Estimated by a model fitted to DFT

| Formula | Theory | Work of separation [J/m²] |
|---|---|---|
| CuAu3(111) grown on Pt3Si(11-1) | estimated r2SCAN+rVV10 | 2.76 |
| A15 W(100) grown on In(110) | estimated r2SCAN+rVV10 | 3.03 |